Estimated by a model fitted to DFT

copper(001)/zirconium carbide (001) interface
functional: ML-r²SCAN+rVV10
remark: this method has passed no lab check, and failed one on pairs that react
work of separation: 2.45 J/m²

tetragonal dinickel boride (101) on a hexagonal Hf5Ge3(0001) substrate
functional: ML-r²SCAN+rVV10
work of separation: 4.14 J/m²

P42/mnm MoO2(101) on P-3m1 Er2O2Se(01-11)
functional: ML-r²SCAN+rVV10
remark: this method failed a lab check: work of separation
work of separation: 1.35 J/m²

cubic iron(111) on a cubic sodium oxide (111) substrate
functional: ML-r²SCAN+rVV10
remark: this method failed a lab check: work of separation
work of separation: 2.05 J/m²

palladium(001)/tungsten disilicide (101) interface
functional: ML-r²SCAN+rVV10
remark: this method has passed no lab check, and failed one on pairs that react
work of separation: 4.3 J/m²

cubic silver(100) on a cubic ruthenium aluminide (111) substrate
functional: ML-r²SCAN+rVV10
work of separation: 2.72 J/m²

titanium dioxide (100) (P42/mnm) on a tetragonal bismuth oxyfluoride (001) substrate
functional: ML-r²SCAN+rVV10
work of separation: 0.44 J/m²

P21/m Ta2Se3(10-1) on Pnma P2O5(100)
functional: ML-r²SCAN+rVV10
remark: this method failed a lab check: work of separation
work of separation: 0.25 J/m²

cubic HfMo2(100) on a tetragonal dizirconium silicide (101) substrate
functional: ML-r²SCAN+rVV10
work of separation: 4.48 J/m²

I4/mmm SrGa4(112) on Immm Ti3B4(001)
functional: ML-r²SCAN+rVV10
work of separation: 2.59 J/m²

orthorhombic nickel germanide (101) on a hexagonal LiPd(10-10) substrate
functional: ML-r²SCAN+rVV10
work of separation: 3.02 J/m²

orthorhombic dimolybdenum carbide (101) on an orthorhombic gallium(111) substrate
functional: ML-r²SCAN+rVV10
work of separation: 3.33 J/m²

I4/mmm HfH2(112) on Pm-3m NiAl(110)
functional: ML-r²SCAN+rVV10
work of separation: 2.67 J/m²

hexagonal lutetium(0001) on an orthorhombic RuAl2(101) substrate
functional: ML-r²SCAN+rVV10
remark: this method failed a lab check: work of separation
work of separation: 3.31 J/m²

lead(001)/lanthanum gallate (100) interface
functional: ML-r²SCAN+rVV10
remark: this method failed a lab check: a work of adhesion's change between two substrates
work of separation: 0.57 J/m²

tetragonal bismuth oxyselenide (101) on an orthorhombic BiCuS2(001) substrate
functional: ML-r²SCAN+rVV10
work of separation: 0.51 J/m²

P6/mmm ZrB2(0001) on P-3m1 Tm2O2S(0001)
functional: ML-r²SCAN+rVV10
remark: this method failed a lab check: work of separation
work of separation: 2.82 J/m²

Fm-3m HoTe(100) on P63/mmc MgMoN2(10-12)
functional: ML-r²SCAN+rVV10
remark: this method failed a lab check: work of separation
work of separation: 1.5 J/m²

P63/mmc Hf(10-11) on I41/amd Sn(101)
functional: ML-r²SCAN+rVV10
work of separation: 3.06 J/m²

tantalum(110)/Si-terminated titanium silicon carbide (0001) interface
functional: ML-r²SCAN+rVV10
remark: this method has passed no lab check, and failed one on pairs that react
work of separation: 4.98 J/m²

Pnma ZrPtGe(001) on Fd-3m C(111)
functional: ML-r²SCAN+rVV10
remark: this method failed a lab check: work of separation
work of separation: 4.1 J/m²

orthorhombic platinum silicide (101) on a hexagonal Mo2GaC(10-10) substrate
functional: ML-r²SCAN+rVV10
work of separation: 1.91 J/m²

Fd-3m NdPt2(111) on R-3m PtTe(0001)
functional: ML-r²SCAN+rVV10
work of separation: 1.84 J/m²

platinum(111)/Si-terminated trimolybdenum silicide (110) interface
functional: ML-r²SCAN+rVV10
remark: this method has passed no lab check, and failed one on pairs that react
work of separation: 4.63 J/m²

orthorhombic OsAs2(010) on a monoclinic alumina(100) substrate
functional: ML-r²SCAN+rVV10
work of separation: 0.47 J/m²

cubic gold(100) on a monoclinic HgCdO2(010) substrate
functional: ML-r²SCAN+rVV10
remark: this method failed a lab check: work of separation
work of separation: 1.08 J/m²

Fm-3m YB12(100) on P63/mmc Nb2AlC(0001)
functional: ML-r²SCAN+rVV10
work of separation: 4.97 J/m²

titanium(0001)/C-terminated tungsten carbide (0001) interface
functional: ML-r²SCAN+rVV10
remark: this method has passed no lab check, and failed one on pairs that react
work of separation: 10.04 J/m²

cubic rubidium selenide (110) on an orthorhombic bismuth indate (100) substrate
functional: ML-r²SCAN+rVV10
work of separation: 0.86 J/m²

hexagonal LaGa2(0001) on a hexagonal manganese arsenide (10-10) substrate
functional: ML-r²SCAN+rVV10
work of separation: 2.01 J/m²

hexagonal NbAu2(10-10) on a trigonal ditantalum nitride (0001) substrate
functional: ML-r²SCAN+rVV10
work of separation: 5.48 J/m²

lanthanum(001)/molybdenum disilicide (001) interface
functional: ML-r²SCAN+rVV10
remark: this method has passed no lab check, and failed one on pairs that react
work of separation: 3.22 J/m²